{"formula": "MgSn24S53", "sg": "No. 8", "xc": "ML-r2SCAN+rVV10", "heat of formation [eV atom⁻¹]": -0.47}
{"formula": "ZrNiRhPt", "sg": "No. 47", "xc": "ML-r2SCAN", "heat of formation [eV atom⁻¹]": -0.82}